ML-r2SCAN on a learned potential's paths predicts that Sc diffusion via vacancies in rhombohedral Sc$_3$RbO$_5$ (R32) (ion charge: 3, path: the easiest) has a migration barrier of 1.96 eV.

ML-r2SCAN+rVV10 gives amorphous indium titanium tin tantalum oxide (Ti/(In+Ti+Sn+Ta) = 0.24, Sn/(In+Ti+Sn+Ta) = 0.24, Ta/(In+Ti+Sn+Ta) = 0.19) (remark: a learned potential made the glass) a Young's modulus of 113 GPa.

ML-r2SCAN+rVV10 with HSE06 band edges gives the AuSn(0001) [P6$_3$/mmc]/RbI(100) [Fm$\bar{3}$m] interface, lattice match 3 (remark: this method failed a lab check) an electron barrier of 2.21 eV.

ML-r2SCAN+rVV10 predicts that a Pb(111) [Fm$\bar{3}$m]/TiS$_2$(0001) [P$\bar{3}$m1] junction (remark: this method failed a lab check) has a work of separation of 0.76 J/m².